| formula | symmetry | system | functional | remark | result |
|---|---|---|---|---|---|
| PtSiSb | Pbca | Bi on Sb's site, in the growth that favours it most | ML-r2SCAN with HSE06 band edges | further charges may be stable | formation energy with the Fermi level at midgap 0.19 eV |
| SrCu2GeS4 | P1, no. 1 | Na(Sr), in the growth that favours it most | ML-r2SCAN with HSE06 band edges | further charges may be stable | formation energy with the Fermi level at midgap -0.22 eV |
| Ag2In2Se3S | C2, no. 5 | Sb(S), in the growth that favours it most | ML-r2SCAN+rVV10 with HSE06 band edges | further charges may be stable | formation energy with the Fermi level at midgap 1.35 eV |
| KNb2PS10 | Pca21, no. 29 | N(S), in the growth that favours it most | ML-r2SCAN+rVV10 with HSE06 band edges | further charges may be stable | formation energy with the Fermi level at midgap 1.94 eV |
| Tb3Zr4BiS4O10 | P4/mmm | Zr vacancy, in the growth that favours it most | ML-r2SCAN with HSE06 band edges | further charges may be stable | formation energy with the Fermi level at midgap 3.11 eV |
| InGa2Sb3 | Cc, no. 9 | Fe(Sb), in the growth that favours it most | ML-r2SCAN+rVV10 with HSE06 band edges | further charges may be stable | formation energy with the Fermi level at midgap 1.70 eV |
| NaMg2SeS2 | P2221, no. 17 | v(Se), in the growth that favours it most | ML-r2SCAN with HSE06 band edges | further charges may be stable | formation energy with the Fermi level at midgap 0.50 eV |
| Ba2CaTeO6 | P21/c, no. 14 | v(Ca), in the growth that favours it most | ML-r2SCAN with HSE06 band edges | further charges may be stable | formation energy with the Fermi level at midgap -0.07 eV |
| hafnium trisulfide (HfS3) | P21/m, no. 11 | H(i), in the growth that favours it most | ML-r2SCAN+rVV10 with HSE06 band edges | further charges may be stable | formation energy with the Fermi level at midgap 1.51 eV |
| InAl3As4 | P-43m, no. 215 | Sn(In), in the growth that favours it most | ML-r2SCAN with HSE06 band edges | further charges may be stable | formation energy with the Fermi level at midgap 0.10 eV |
| ScSbTe3 | Pnma | Sn on Sb's site, in the growth that favours it most | ML-r2SCAN+rVV10 with HSE06 band edges | further charges may be stable | formation energy with the Fermi level at midgap -0.01 eV |
| tantalum(V) nitride (Ta3N5) | Cmcm, no. 63 | Co(i) | an ML model of the study of a defect (r2SCAN, against HSE06's band edges) | further charges may be stable | defect formation energy (DFE) with EF at the center of the band gap, under defect-favoring growth conditions 0.37 eV |
| In2GeSe | I-42d, no. 122 | Ni(In), in the growth that favours it most | ML-r2SCAN+rVV10 with HSE06 band edges | further charges may be stable | formation energy with the Fermi level at midgap 2.35 eV |
| InAsS3 | Pnma, no. 62 | Cd(In), in the growth that favours it most | ML-r2SCAN+rVV10 with HSE06 band edges | further charges may be stable | formation energy with the Fermi level at midgap 0.48 eV |
| bismuth niobate (BiNbO4) | C2/c, no. 15 | W(Nb) | an ML model of the study of a defect (r2SCAN, against HSE06's band edges) | further charges may be stable | defect formation energy (DFE) with EF at the center of the band gap, under defect-favoring growth conditions -1.00 eV |
| Fe6Ag2S5O5 | P1, no. 1 | Sc(Ag) | an ML model of the study of a defect (r2SCAN, against HSE06's band edges, with one trapped carrier's self-interaction removed) | further charges may be stable | defect formation energy (DFE) with EF at the center of the band gap, under defect-favoring growth conditions 2.64 eV |